Pm-3m HoRh(100) on Pm-3m CoGa(110), fit 2 was studied in ML-r²SCAN+rVV10 (remark: this method failed a lab check), where its work of separation equals 3.51 J/m².